Estimates for ideal, clean interfaces

crystal; theory; interface separation energy [J/m²]
Im-3m Li(110) on P63/mmc Zr2InN(0001); ML-estimated r2SCAN+rVV10; 2